ML estimates for materials that may not exist (not calculations)

Calculations on amorphous silicon magnesium titanium oxide (Mg/(Si+Mg+Ti) = 0.13, Ti/(Si+Mg+Ti) = 0.11) with ML-r²SCAN (remark: a learned potential made the glass) yield a formation energy of -2.93 eV/atom.
Calculations on the IrO2(110)/1L-BiOI junction with ML-r2SCAN+rVV10 with HSE06 band edges (remark: this method failed a lab check) yield an electron barrier of 0.02 eV.
Calculations on a (10-1) slab of Y4Ta12O35S (space group P1) with ML-r²SCAN yield a surface energy of 1.15 J/m².
With ML-HSE06, we obtain for a (100) slab of Na2LiAs (space group Cmcm) (from the bulk band edges) an ionization energy of 2.88 eV.
Calculations on MgCd4Se5 (space group P3m1) with ML-TASK yield a predicted band gap of 2.30 eV.
Calculations on TlSbP2S6 (space group C2/m) with ML-HSE06 yield a predicted band gap of 2.37 eV.
With ML-r2SCAN+rVV10, we obtain for BiSb2Se5 (space group Pnnm) a predicted band gap of 0.71 eV.
Calculations on hafnium silicon telluride (HfSiTe) (space group P4/nmm) with ML-r²SCAN yield a predicted band gap of 0.00 eV.
With ML-r2SCAN with HSE06 band edges, we obtain for Pd2As/c-BN(001) (remark: this method failed a lab check) an electron barrier of 3.48 eV.
Calculations on a (01-12) slab of Cu3MoO6 (space group R-3) with ML-r2SCAN+U yield an ionization energy of 6.56 eV.
Calculations on cubic MgSe2(100)/Al2MoO6(110) (Pca21) with ML-r2SCAN+rVV10 with HSE06 band edges yield a valence offset (film less substrate) of 2.60 eV.
With ML-r²SCAN, we obtain for a (100) slab of Lu2InSn2 (space group Pbam) a surface energy of 0.83 J/m².
With ML-r²SCAN, we obtain for a-Si0.239C0.761:H (29 at.% H, ρ = 2.325 g/cm³) (remark: a learned potential made the glass) a static dielectric constant of 9.9.
With ML-r2SCAN+rVV10, we obtain for KH2SI (space group Pmma) a hole mass of 1.51 m_e.
With ML-r²SCAN, we obtain for Hf2CrNi (space group P4/mmm) a formation energy of -0.13 eV per atom.
Calculations on YMoGe (space group Pnma) with ML-r2SCAN, quasi-harmonic to first order yield a mean linear thermal expansion at 300 K by r2SCAN of 8.2 10⁻⁶/K.
Calculations on Ti5Ge3/AlN(000-1) with ML-r2SCAN with HSE06 band edges (remark: this method failed a lab check) yield an electron barrier of 2.69 eV.
Calculations on strontium pentafluoroaluminate (SrAlF5) (space group C2/c) with ML-HSE06, on the structure from r2SCAN+U yield an electronic permittivity of 1.93.
With ML-r2SCAN+rVV10 with HSE06 band edges, we obtain for an orthorhombic YSi(010)/orthorhombic NdGaO3(100) stack (remark: this method failed a lab check; 4f levels left out) an electron barrier of 1.33 eV.
With ML-r²SCAN, we obtain for Hf4VBi2 (space group I-42d) a bulk modulus of 100 GPa.
With ML-r2SCAN with HSE06 band edges, we obtain for Ca incorporated on the Cs sublattice in CsTa3O6(SeO3)2 (space group P-3m1) (remark: further charges may be stable) a transition level above valence band (+1/0) of 4.00 eV.
With ML-r2SCAN+rVV10 with HSE06 band edges, we obtain for hexagonal InGaO3(0001)/hexagonal BaNiO3(10-10) a valence offset (film less substrate) of -1.31 eV.
Calculations on Zr2Mn2Se3S3 (space group P-4m2) with ML-HSEsol yield a predicted band gap of 1.07 eV.
With ML-r²SCAN, we obtain for Hf3ZrSi4 (space group Pm) a shear modulus of 101 GPa.